Output of a DFT surrogate for possibly hypothetical materials (not simulated directly):

[an ML model of a dielectric-dependent hybrid+SOC] NaTa0.5Sb0.5O3/Ba0.5Ca0.5SnO3 heterostructure, coherently strained to (001)-oriented SrTiO3 (remark: this method failed a lab check): band offset CBM(Ba0.5Ca0.5SnO3) − CBM(NaTa0.5Sb0.5O3) = -1.0 eV